Machine-learning estimates, not calculations

HfO$_2$ (space group Pca2$_1$, No. 29), C$_{\mathrm{i}}$–W$_{\mathrm{Hf}}$ pair | ML-HSE06 hybrid DFT | binding energy (isolated defects minus complex) for neutral defects: 1.53 eV